Output of a DFT surrogate for known or invented materials (not calculations).

When Au1 Mo2 Si3 (P4mm, no. 99) is calculated with ML-r²SCAN, the mean interband ε2 from 800 to 2500 nm is 19. When S6 Sn1 V3 (Pmma, no. 51) is calculated with ML-r²SCAN, the mean interband ε2 from 800 to 2500 nm is 10. We ran ML-r²SCAN on Mg1 Sn3 Y2 (Cmmm, no. 65) and found that its mean interband ε2 from 800 to 2500 nm is 36. When Ag2 Ca6 Rh1 (P-62m, no. 189) is calculated with ML-r²SCAN, the mean interband ε2 from 800 to 2500 nm is 39. We ran ML-r²SCAN on Ag3 Au3 Ir3 Pr4 (P4/mmm, no. 123) and found that its mean interband ε2 from 800 to 2500 nm is 38. When Ni1 Pt2 Ta6 V3 (P4/nmm, no. 129) is calculated with ML-r²SCAN, the mean interband ε2 from 800 to 2500 nm is 56. We ran ML-r²SCAN on Al5 Cu5 Sr2 (Pmmm, no. 47) and found that its mean interband ε2 from 800 to 2500 nm is 26. We ran ML-r²SCAN on Ga4 Pu1 Rh1 (Cmcm, no. 63) and found that its mean interband ε2 from 800 to 2500 nm is 50.